## KAs$_9$O$_{12}$H$_6$ [Pmmm, orthorhombic]
ML-HSE results
high-frequency relative permittivity: 3.12

## InLiTe$_2$ [I4/mcm, tetragonal]
ML-HSE results
high-frequency relative permittivity: 7.43